crystal & space group & system & method & remark & result \\
\hline
Al14Ca12O33 & I-4 & Fe_i & an ML model of the study of a defect (r2SCAN, against HSE06's band edges) & further charges may be stable & formation energy of the defect with the Fermi level at mid-gap, under growth conditions that favour it 1.58 eV \\
NdOCl & P4/nmm & S_Cl, defect formation energy minimized over growth conditions & ML-r2SCAN with HSE06 band edges & further charges may be stable & defect formation enthalpy with the Fermi energy at midgap 0.36 eV \\
Ca2Ge3O8 & C2/m & Al_Ge, defect formation energy minimized over growth conditions & ML-r2SCAN with HSE06 band edges & further charges may be stable & defect formation enthalpy with the Fermi energy at midgap 0.54 eV \\
spinel Al2ZnS4 & - & N_S, defect formation energy minimized over growth conditions & ML-r2SCAN+rVV10 with HSE06 band edges & further charges may be stable & defect formation enthalpy with the Fermi energy at midgap 1.83 eV \\
Al7YN8 & Cm & Be_Al, defect formation energy minimized over growth conditions & ML-r2SCAN with HSE06 band edges & further charges may be stable & defect formation enthalpy with the Fermi energy at midgap 1.08 eV \\
BiInS3 & Pnma & Bi_In, defect formation energy minimized over growth conditions & ML-r2SCAN+rVV10 with HSE06 band edges & further charges may be stable & defect formation enthalpy with the Fermi energy at midgap 0.25 eV \\
RbSb2 & C2/m & C on Sb's site, in the growth that favours it most & ML-r2SCAN+rVV10 with HSE06 band edges & further charges may be stable & defect formation enthalpy with the Fermi energy at midgap 3.52 eV \\
Na2O & Fm-3m & O vacancy & an ML model of the study of a defect (r2SCAN, against HSE06's band edges) & further charges may be stable & formation energy of the defect with the Fermi level at mid-gap, under growth conditions that favour it 0.27 eV \\
SnCdCu2Se3S & Cm & Y_i & an ML model of the study of a defect (r2SCAN, against HSE06's band edges) & further charges may be stable & formation energy of the defect with the Fermi level at mid-gap, under growth conditions that favour it 2.98 eV \\
pyrostilpnite Ag3SbS3 & - & V_Ag, defect formation energy minimized over growth conditions & ML-r2SCAN+rVV10 with HSE06 band edges & further charges may be stable & defect formation enthalpy with the Fermi energy at midgap 0.10 eV \\
SnCu2S3 & Cc & H_i & an ML model of the study of a defect (r2SCAN, against HSE06's band edges) & further charges may be stable & formation energy of the defect with the Fermi level at mid-gap, under growth conditions that favour it 1.30 eV \\
ZnSb2O4 & P2_1/c & Zn_i, defect formation energy minimized over growth conditions & ML-r2SCAN+rVV10 with HSE06 band edges & further charges may be stable & defect formation enthalpy with the Fermi energy at midgap 2.29 eV \\
La2WO6 & P212121 & Sm on W's site, in the growth that favours it most & ML-r2SCAN with HSE06 band edges & further charges may be stable & defect formation enthalpy with the Fermi energy at midgap 1.99 eV \\
GeIrSe & P2_1 & Sb_Se, defect formation energy minimized over growth conditions & ML-r2SCAN with HSE06 band edges & further charges may be stable & defect formation enthalpy with the Fermi energy at midgap 0.74 eV \\
ordered Ge0.75Si0.25O2 & Cmmm & Pt_i & an ML model of the study of a defect (r2SCAN, against HSE06's band edges) & further charges may be stable & formation energy of the defect with the Fermi level at mid-gap, under growth conditions that favour it 6.70 eV \\
ZnS & P3m1 & Cu_Zn, defect formation energy minimized over growth conditions & ML-r2SCAN with HSE06 band edges & further charges may be stable & defect formation enthalpy with the Fermi energy at midgap -0.01 eV \\
SnCdCu2Se2S2 & C2 & Br_i & an ML model of the study of a defect (r2SCAN, against HSE06's band edges) & further charges may be stable & formation energy of the defect with the Fermi level at mid-gap, under growth conditions that favour it 2.96 eV \\
In2SiO5 & P2_12_12 & P_Si, defect formation energy minimized over growth conditions & ML-r2SCAN with HSE06 band edges & further charges may be stable & defect formation enthalpy with the Fermi energy at midgap -1.31 eV \\
Mg5CaP4 & P-3m1 & Ge_P, defect formation energy minimized over growth conditions & ML-r2SCAN+rVV10 with HSE06 band edges & further charges may be stable & defect formation enthalpy with the Fermi energy at midgap 0.73 eV \\
BaO & Fm-3m & La_Ba, defect formation energy minimized over growth conditions & ML-r2SCAN with HSE06 band edges & further charges may be stable & defect formation enthalpy with the Fermi energy at midgap -1.89 eV \\
MgSc6NiAs2O14 & P-1 & interstitial Mg, in the growth that favours it most & ML-r2SCAN with HSE06 band edges & further charges may be stable & defect formation enthalpy with the Fermi energy at midgap 3.39 eV \\
SnPbS2 & P2_1 & Br_S, defect formation energy minimized over growth conditions & ML-r2SCAN with HSE06 band edges & further charges may be stable & defect formation enthalpy with the Fermi energy at midgap 0.35 eV \\
SbO5As & P2_12_12_1 & Ti_Sb, defect formation energy minimized over growth conditions & ML-r2SCAN with HSE06 band edges & further charges may be stable & defect formation enthalpy with the Fermi energy at midgap 1.61 eV \\
ordered Ge0.5Si1.5Rh & P1 & V_Ge, defect formation energy minimized over growth conditions & ML-r2SCAN with HSE06 band edges & further charges may be stable & defect formation enthalpy with the Fermi energy at midgap 1.92 eV \\